Surrogate-model predictions

compound, functional, work of separation [J/m²]
Pm-3m Sr3SnO(100) on P4/mbm YB4(001), estimated r2SCAN+rVV10, 4.03